These calculated values have been blurred a little, so none is exact

formula  symmetry  system  theory  remark  donor level (1+/0) above Ev [eV]
o-HfO2  No. 29  La at the Hf position complexed with Y at the Hf position  approximate HSE06  the host may rearrange around La_Hf–Y_Hf(+1)  0.4